Machine-learning estimates, not calculations

At the ML-estimated HSE06 level, diffusing Ru interstitials in the +2 charge state in Y3Al5O12 (garnet) shows a kinetic barrier to long-range diffusion of 1.49 eV.

According to surrogate r2SCAN, Fe substituting Mg and migrating via a Mg vacancy, q = -2 in MgO (space group Fm-3m) (rock-salt) has an activation energy for migration of 1.97 eV.

According to ML-r2SCAN, the 0 state of interstitial W in litharge-type SnO has an energy barrier for diffusion (excluding formation) of 1.27 eV.

At the ML-r2SCAN level, Cu atom at an interstitial site in the 0 charge state in WSe2 (space group P63/mmc) (bulk 2H) shows a long-range migration barrier of 0.7 eV.

According to ML-predicted HSE06, As atom at an interstitial site carrying total charge +3 in CaF2 (fluorite-type) has a migration barrier of 1.99 eV.

At the ML-estimated r2SCAN level, vacancy-mediated Cr diffusion in TiC (space group Fm-3m) (rock-salt, on Ti's site, paired with a vacancy of Ti) shows an energy barrier for diffusion (excluding formation) of 5.18 eV.

According to estimated r2SCAN, interstitial C diffusion in GeO2 (space group P3121) (α-quartz, charge +2) has an energy barrier for diffusion (excluding formation) of 1.33 eV.

At the surrogate r2SCAN level, Si_Zn bound to a nearest-neighbour Zn vacancy in charge state 0 in ZnTe (space group F-43m) (zinc-blende) shows a migration barrier of 1.86 eV.

According to ML-predicted r2SCAN, migration of interstitial Ga in ZnS (space group F-43m) (zinc-blende, charge +1) has a kinetic barrier to long-range diffusion of 0.97 eV.

At the estimated r2SCAN level, Ba migration by the vacancy mechanism in SiC (space group F-43m) (3C, on Si's site, paired with a vacancy of Si, charge +2) shows a migration energy of 5.29 eV.

At the ML-r2SCAN level, Ru migration by the interstitial mechanism in Cu2O (space group Pn-3m) (cuprite, charge 0) shows a rate-limiting migration barrier of 0.76 eV.

At the ML-estimated HSE06 level, interstitial Ni atoms with charge +2 in ZnSe (space group F-43m) (zinc-blende) shows a hopping barrier for long-range diffusion of 0.59 eV.

At the estimated HSE06 level, interstitial Sb, q = +5 in SiO2 (α-quartz) shows a migration enthalpy of 1.48 eV.

According to surrogate HSE06, F_i carrying total charge -1 in SrTiO3 (space group I4/mcm) (tetragonal) has a long-range migration barrier of 1.04 eV.

According to ML-r2SCAN, Si-site Co with an adjacent Si vacancy in NiSi (orthorhombic) has a hopping barrier for long-range diffusion of 1.77 eV.